Estimates for ideal, clean interfaces

We ran ML-r2SCAN+rVV10 on R32 Ni3Se2(01-12) on P63/m Ti3Se4(11-20) and found that its separation work is 0.9 J/m2. We ran ML-r2SCAN+rVV10 on tetragonal Ag$_{2}$BaGeS$_{4}$(001) deposited on cubic CaSe(100) and found that its separation work is 0.4 J/m2. When tetragonal Ba$_{2}$ZrO$_{4}$(001) deposited on orthorhombic SrZrO$_{3}$(101) is calculated with ML-r2SCAN+rVV10, the separation work is 2.5 J/m2. When Fm-3m Ag(111) on Cmcm InBr(010) is calculated with ML-r2SCAN+rVV10 (remark: this method failed a lab check: work of separation), the separation work is 0.7 J/m2.